Surrogate-model predictions

tetragonal Ti5Se4(100)/tetragonal SrCu2O2(100) interface by ML-estimated r2SCAN+rVV10 (remark: this method failed a lab check: work of separation) -> work of separation 0.8 J/m²
C15 NdMg2(111)/cubic LaH2(111) interface by ML-estimated r2SCAN+rVV10 -> work of separation 1.3 J/m²
hexagonal Zr5Ge3(0001)/hexagonal AlB2(0001) interface by ML-estimated r2SCAN+rVV10 -> work of separation 3.6 J/m²
B2 HoRh(100)/cubic YMg(110) interface by ML-estimated r2SCAN+rVV10 -> work of separation 3.3 J/m²
P4/nmm ZrSiS(001) on P21/c HfO2(10-1) by ML-estimated r2SCAN+rVV10 (remark: this method failed a lab check: work of separation) -> work of separation 0.7 J/m²
cubic LaS(100)/tetragonal Mo2B(211) interface by ML-estimated r2SCAN+rVV10 -> work of separation 2.2 J/m²
monoclinic MgGeO3(110)/monoclinic Ga4GeO8(20-1) interface by ML-estimated r2SCAN+rVV10 -> work of separation 0.8 J/m²
hexagonal Pt2B(0001)/bcc Mo(111) interface by ML-estimated r2SCAN+rVV10 -> work of separation 4.2 J/m²
L12 Ni3Si(111)/orthorhombic RuP2(010) interface by ML-estimated r2SCAN+rVV10 (remark: this method failed a lab check: work of separation) -> work of separation 3.2 J/m²
cubic HfW2(110)/cubic GaP(110) interface by ML-estimated r2SCAN+rVV10 (remark: this method failed a lab check: work of separation) -> work of separation 3.7 J/m²
tetragonal Nb4N5(001)/tetragonal PtS(101) interface by ML-estimated r2SCAN+rVV10 (remark: this method failed a lab check: work of separation) -> work of separation 1.7 J/m²
P6/mmm TiB2(0001) on Fddd TiGe2(010) by ML-estimated r2SCAN+rVV10 -> work of separation 4.4 J/m²